Approximate values: calculated results with some random noise added.

Using approximate r2SCAN, we find that the grain-boundary segregation free energy ΔG$_{seg}$ for C solute in Ni at 650 K is -0.7 eV.
Note that the approximate r2SCAN grain-boundary segregation free energy ΔG$_{seg}$ for I in Mo at 600 K is -1.95 eV.
The value we adopt for the approximate r2SCAN grain-boundary segregation free energy ΔG$_{seg}$ of I solute in Ru at 450 K is -1.31 eV.
We report the approximate r2SCAN grain-boundary segregation free energy ΔG$_{seg}$ for Co in W at 900 K as about -1.05 eV.
The grain-boundary segregation free energy ΔG$_{seg}$ for K solute in Cu at 500 K, according to approximate r2SCAN, is -1.63 eV.
With the approximate r2SCAN functional, the grain-boundary segregation free energy ΔG$_{seg}$ for Tl in Co at 700 K works out to -0.9 eV.
System: Ir solute in Mo at 550 K; functional: approximate r2SCAN; grain-boundary segregation free energy ΔG$_{seg}$: -1.31 eV.
The approximate r2SCAN value of the grain-boundary segregation free energy ΔG$_{seg}$ for H solute in Pd at 550 K is about -0.1 eV.
For C solute in Cu at 700 K, the grain-boundary segregation free energy ΔG$_{seg}$ expected from approximate r2SCAN is about -0.80 eV.
With the approximate r2SCAN functional, the grain-boundary segregation free energy ΔG$_{seg}$ for Hg solute in Co at 400 K works out to about -0.9 eV.
For Ru solute in Rh at 550 K, approximate r2SCAN gives the grain-boundary segregation free energy ΔG$_{seg}$ as about 0.03 eV.
